Estimates, from a fitted model

Columns: ML-estimated highest optical phonon frequency [cm⁻¹]; ML-estimated Debye temperature [K]; ML-estimated bulk modulus [GPa]
NaFeP, 377 377 56
GdLuO₃ (P6₃cm, No. 185), 618 385 150
ZrSiTe₄, 391 183 27
SrMn₂Nb₂O₈, 833 457 140
Ag₂LiSc₀.₉₉Cr₀.₀₁F₆, 584 301 62
fluorine, 1108 157 4.0
CeSc₁₂Rh₄, 256 237 75
aluminum iodate, 879 280 37